ML estimates (not first-principles results):

ML-r2SCAN+rVV10 predicts that the (110) surface of In2PAs (I-42d) has a surface energy σ of 0.78 J m-2.